Learned estimates of DFT results for materials that may not exist (not simulated directly)

Formula; Space group; Theory; Electron-polaron mass m_pol [m₀]
monoclinic SrCdP₂O₇; No. 14; ML-r2SCAN; 0.94